{"compound": "InGaAs (In content 37.5%)/AlAsSb (Sb content 31.25%) heterojunction, (110) orientation, at the in-plane lattice constant of InAs", "method": "ML-HSE06+SOC", "remark": "this method failed a lab check", "conduction-band edge of the second layer above that of the first layer [eV]": 1.11}